Estimates, from a fitted model

# ML-estimated refractive index n; ML-estimated melting point [kelvin]; ML-estimated θ_D [kelvin]; ML-estimated mean atomic volume [Å³]; ML-estimated polycrystalline bulk modulus [GPa]
Ca3LaGaO6 1.92 2000 465 13.84 110
SrV6O16 2.24 1100 415 13.00 72
Mg0.035Zr0.0298Hf0.0053Al0.93N 2.16 2400 870 10.71 190
Pb0.33Cd0.541Ce0.0013Sr0.1277F2 1.63 1100 273 14.58 78
CaMg2TiMo2N6 3.28 2000 677 10.61 200
ErTa7O19 2.23 1900 344 12.23 190
Li3Al3AuF15 1.42 850 423 10.93 49
BSe3H3 2.03 400 164 18.86 8
AsH4Cl 1.74 280 233 14.11 11
CaYb2Fe2O7 2.23 1900 453 11.63 160
Be0.39Zn0.61O 1.84 1900 576 9.80 160
Y3Sc5O12 1.99 2500 617 12.38 170
NaZnSc2P3O12 1.68 1500 557 12.49 100
PbBrCl 2.33 700 132 27.5 30
Ca3Gd2Si6Ga6O27 1.72 1800 470 12.66 110
PbSn2O6 2.20 1800 444 12.42 180
Ag0.31Sr0.3496Ca0.0304Eu0.31F2 1.53 1300 294 14.52 73
NaZn4AsO7 1.78 1500 392 12.37 90
SrTi4N6 3.24 2000 630 11.70 180
BeAlGeO4(OH) [P21/c] 1.71 1500 724 9.07 140
Ba2MgP2H4O10 [P-1] 1.66 1100 406 11.24 59
Nb4Ge2N2O11 2.37 1600 492 12.00 150
Sr5ScB3RuO13 1.88 1700 432 12.67 100
Cs6Se2ClO8F 1.58 920 168 24.1 22
SeCF3 1.51 250 173 16.36 9
K2Mg2Cr3Mo3O21 1.91 1000 317 15.56 31
BaBr4F16 1.55 340 164 17.07 13
NbCa3Ge2Fe3O14 1.98 1600 396 12.66 110
Fe0.0291Ni0.9409S2 3.25 1200 422 15.51 90
Ti6MoCl12 2.24 1000 258 21.2 30
Rb4Mg3SnMo3O16 1.75 1300 330 16.48 50
Ta2CuCl9F3 [P-1] 1.79 550 157 23.4 13